Surrogate-model predictions for materials that may not exist.

We ran ML-RPBE on the (11-1) surface plane of monoclinic Ge1 Rh1 Tl1 (P21/m, no. 11) and found that its DFT-RPBE CO adsorption energy is -1.06 eV.
We ran an ML model of the study of adsorption in HSE06 (starting from r2SCAN's structures) on the (0001) surface of Ni2N (P-31m) and found that its H adsorption energy (HSE06) is -0.82 eV.
When the (0001) surface of Sr6Al18Zn2Ag8Au9 (P-62m) is calculated with ML-RPBE, the H adsorption energy (RPBE) is -0.26 eV.
When the (0001) surface of CoNi4In11 (R-3m) is calculated with ML-RPBE, the S adsorption energy (RPBE) is -0.66 eV.
When the (10-12) surface of TlBa2RhNb2O9 (P-3m1) is calculated with an ML model of the study of adsorption in HSE06 (starting from r2SCAN's structures), the HSE06 adsorption energy of H2O is -1.20 eV.
When the (113) surface plane of tetragonal B4 Ti1 V2 (P-4m2, no. 115) is calculated with ML-BEEF-vdW, on RPBE's structures, the E_ads(H) from BEEF-vdW is -0.79 eV.
When the (101) surface plane of monoclinic Er1 Ni6 Pt3 Sc1 (P2/m, no. 10) is calculated with ML-r²SCAN, the r²SCAN adsorption energy of H is -0.85 eV.
When the (310) surface of Co3NiPt5 (I4mm) is calculated with ML-r²SCAN, the r2SCAN Ead(NH3) is -1.08 eV.
We ran an ML model of the study of adsorption in HSE06 (starting from r2SCAN+rVV10's structures) on the (100) surface plane of orthorhombic As4 Ca7 Pd2 Sn1 Sr1 (Pmma, no. 51) and found that its S adsorption energy (HSE06) is -1.98 eV.
We ran ML-RPBE on the (111) surface plane of cubic Pt3 Sc1 (Pm-3m, no. 221) and found that its DFT-RPBE CH3 adsorption energy is 0.65 eV.
When the (001) surface plane of monoclinic Cr2 Mn1 O7 (P21, no. 4) is calculated with an ML model of the study of adsorption in HSE06+D4 (starting from r2SCAN's structures), the HSE06-D4 adsorption energy of NH3 is -1.41 eV.
When the (310) surface plane of monoclinic Ga3 Ru2 Sr2 (C2/m, no. 12) is calculated with ML-r²SCAN, the r2SCAN Ead(CO) is -2.54 eV.
When the (116) surface plane of tetragonal Mo3 V2 W4 (I4/mmm, no. 139) is calculated with an ML model of the study of adsorption in HSE06 (starting from r2SCAN+rVV10's structures), the HSE06 adsorption energy of CO is -2.31 eV.
We ran ML-RPBE on the (112) surface of WRu3 (I4/mmm) and found that its DFT-RPBE OOH adsorption energy is 2.66 eV.
When the (100) surface plane of cubic Hf1 Te2 (Pa-3, no. 205) is calculated with ML-RPBE, the O adsorption energy (RPBE) is -0.25 eV.
We ran ML-r²SCAN on the (221) surface plane of orthorhombic In1 O6 Rh1 V1 (Cmcm, no. 63) and found that its r²SCAN adsorption energy of H is -1.94 eV.
We ran ML-RPBE on the (112) surface plane of tetragonal Al6 Co5 Ge3 Pd1 (P-4m2, no. 115) and found that its DFT-RPBE OH adsorption energy is -0.72 eV.
We ran ML-RPBE on the (010) surface plane of orthorhombic Au6 Mn1 Pd5 (Cmmm, no. 65) and found that its H adsorption energy (RPBE) is 0.00 eV.
We ran ML-r²SCAN on the (102) surface plane of orthorhombic Co1 Fe1 Pt2 (Pmmm, no. 47) and found that its r²SCAN adsorption energy of H is -0.56 eV.
We ran an ML model of the study of adsorption in HSE06 (starting from r2SCAN's structures) on the (115) surface of Ti3Ga7 (P-4m2) and found that its HSE06 adsorption energy of CH3 is 0.31 eV.
When the (10-110) surface plane of rhombohedral Pb4 Se5 Sn1 (R-3m, no. 166) is calculated with an ML model of the study of adsorption in HSE06+D4 (starting from r2SCAN+rVV10's structures), the O adsorption energy (HSE06+D4) is 1.87 eV.
When the (102) surface plane of tetragonal Bi1 Sb1 Zn1 (I-4, no. 82) is calculated with ML-r²SCAN, the r²SCAN adsorption energy of N is 1.36 eV.
When the (10-12) surface plane of trigonal Na2 S9 Sc6 (P-31m, no. 162) is calculated with ML-RPBE, the DFT-RPBE OH adsorption energy is -0.82 eV.
When the (121) surface plane of tetragonal Hg2 Ti2 Y1 (P4/m, no. 83) is calculated with ML-r²SCAN, the r²SCAN adsorption energy of Cl is -2.84 eV.